Machine-learning estimates for known or invented materials (not calculations)

ML-r2SCAN with HSE06's shift gives amorphous lutetium hafnium silicon oxynitride (Hf/(Lu+Hf+Si) = 0.42, Si/(Lu+Hf+Si) = 0.07, N/(N+O) = 0.47) (remark: a learned potential made the glass; this method failed a lab check) a predicted Tauc gap of 3.41 eV.

ML-r2SCAN with HSE06's shift predicts that amorphous Ti84P16 oxide (remark: a learned potential made the glass; this method failed a lab check) has a predicted Tauc gap of 4.07 eV.

ML-r2SCAN with HSE06's shift gives amorphous Al23Se77 (remark: a learned potential made the glass; this method failed a lab check) a predicted Tauc gap of 1.59 eV.

ML-r2SCAN with HSE06's shift predicts that amorphous In0.41Ta0.29Sn0.18P0.12O2 (remark: a learned potential made the glass; this method failed a lab check) has a predicted Tauc gap of 3.87 eV.